Estimated by a model fitted to DFT

With ML-estimated r²SCAN+rVV10, we obtain for trigonal GaAsO4(0001) covered by cubic CoSi2(111) (remark: this method failed a lab check: work of separation) a work of separation of 1.16 J m-2.
With ML-estimated r²SCAN+rVV10, we obtain for rhombohedral SrCN2(01-12) covered by tetragonal ZnSnP2(110) a work of separation of 0.96 J m-2.
Calculations on β-Mo2N(001) covered by CrB-type NiB(010) with ML-estimated r²SCAN+rVV10 yield a work of separation of 4.07 J m-2.
Calculations on tetragonal NiF2(110) covered by cubic Na2S(110) with ML-estimated r²SCAN+rVV10 yield a work of separation of 1.12 J m-2.
With ML-estimated r²SCAN+rVV10, we obtain for tetragonal Sr2ZnN2(001) covered by rock-salt KH(100) a work of separation of 0.8 J m-2.
Calculations on tetragonal TlInSe2(100) covered by α-Al(110) with ML-estimated r²SCAN+rVV10 (remark: this method failed a lab check: work of separation) yield a work of separation of 0.5 J m-2.
Calculations on cubic GaAs(100) covered by tetragonal Pd4S(001) with ML-estimated r²SCAN+rVV10 (remark: this method failed a lab check: work of separation) yield a work of separation of 3.08 J m-2.
Calculations on P-6m2 MoP(10-10) on P-3m1 ZrS2(0001) with ML-estimated r²SCAN+rVV10 (remark: this method failed a lab check: work of separation) yield a work of separation of 0.44 J m-2.
Calculations on P63/mmc Cr2AlC(0001) on P42/mnm SnO2(110) with ML-estimated r²SCAN+rVV10 (remark: this method failed a lab check: work of separation) yield a work of separation of 2.85 J m-2.
With ML-estimated r²SCAN+rVV10, we obtain for L-Mg2NF(001) covered by tetragonal Ti4O5(001) (remark: this method failed a lab check: work of separation) a work of separation of 2.23 J m-2.
Calculations on orthorhombic ScAlN2(010) [wurtzite (10-10)] covered by orthorhombic Nb3B4(001) with ML-estimated r²SCAN+rVV10 (remark: this method failed a lab check: work of separation) yield a work of separation of 2.52 J m-2.
Calculations on Pa-3 PdSb2(100) on P213 CoSi(100) with ML-estimated r²SCAN+rVV10 yield a work of separation of 1.85 J m-2.